| Compound | Symmetry | Case | Theory | Remark | Result |
|---|---|---|---|---|---|
| Cu3Ge | Pmmn | (001) surface | ML-RPBE | - | RPBE adsorption energy of S -0.64 eV |
| rhombohedral BaNd<sub>2</sub>ZnS<sub>5</sub> | R32, No. 155 | - | ML-r2SCAN meta-GGA | - | m<sub>e</sub>* 0.61 m_0 |
| As(0001) deposited on SrY<sub>2</sub>O<sub>4</sub>(001) | - | - | ML-r2SCAN+rVV10 with HSE06 band edges | this method failed a lab check | Φ<sub>Bn</sub> 2.54 eV |
| largely disordered LuTi on amorphous Al2O3 | - | - | ML-r2SCAN meta-GGA | a learned potential made the glass; this method failed a lab check | Φ<sub>m</sub>,eff 3.29 eV |